# Estimates from a network trained on simulations for known or invented materials

When the (114) surface of CuGa3As2Te2 (P-4m2) (from the bulk band edges) is calculated with ML-r²SCAN+rVV10, the ionization potential (IP) is 4.7 eV.
When a (1 0 0) slab of NH4InF4 (P4_2/mbc) (from the bulk band edges) is calculated with ML-hybrid DFT (HSE06), the ionization potential (IP) is 10.4 eV.
We ran ML-r²SCAN+U on a (1 0 0) slab of CuNiNp4O12 (C2) (from the bulk band edges) and found that its ionization potential (IP) is 6.2 eV.
When a (1 0 1) slab of copper(II) chloride (I4_1/a) (from the bulk band edges) is calculated with ML-hybrid DFT (HSE06), the ionization potential (IP) is 8.1 eV.
We ran ML-hybrid DFT (HSE06) on a (11-20) slab of tungsten disulfide (P6_3/mmc) (from the bulk band edges) and found that its ionization potential (IP) is 5.4 eV.
We ran ML-DFT (r2SCAN) on a (0 1 0) slab of KNa2GaO3 (Pnma) (from the bulk band edges) and found that its ionization potential (IP) is 4.1 eV.
We ran ML-hybrid DFT (HSE06) on the (111) surface of Cd8Te7S (F-43m) (from the bulk band edges) and found that its ionization potential (IP) is 5.9 eV.
When a (1 0 -2) slab of La3SbO3 (C2/m) (from the bulk band edges) is calculated with ML-DFT (r2SCAN), the ionization potential (IP) is 3.0 eV.
When a (1 2 -1) slab of MgZn2O3 (P2_1/c) (from the bulk band edges) is calculated with ML-hybrid DFT (HSE06), the ionization potential (IP) is 6.6 eV.
We ran ML-DFT (r2SCAN) on a (2 0 1) slab of AcPu2RhS2O15 (C2/m) (from the bulk band edges) and found that its ionization potential (IP) is 6.7 eV.
We ran ML-r²SCAN+rVV10 on the (100) surface of RaSe2S (P-421m) (from the bulk band edges) and found that its ionization potential (IP) is 5.5 eV.
We ran ML-hybrid DFT (HSE06) on a (10-10) slab of Zr3H2I3Br4 (P6_3) (from the bulk band edges) and found that its ionization potential (IP) is 4.6 eV.
When a (1 1 0) slab of magnesium selenate (Pnma) (from the bulk band edges) is calculated with ML-r²SCAN+U, the ionization potential (IP) is 9.0 eV.
When a (2 1 0) slab of SnAl4S7 (Pmn2_1) (from the bulk band edges) is calculated with ML-DFT (r2SCAN), the ionization potential (IP) is 6.7 eV.
We ran ML-DFT (r2SCAN) on a (1 0 0) slab of Cd4Ga6O12Se (I-43m) (from the bulk band edges) and found that its ionization potential (IP) is 7.5 eV.
When a (10-11) slab of K3AsO4 (P-3m1) (from the bulk band edges) is calculated with ML-DFT (r2SCAN), the ionization potential (IP) is 4.5 eV.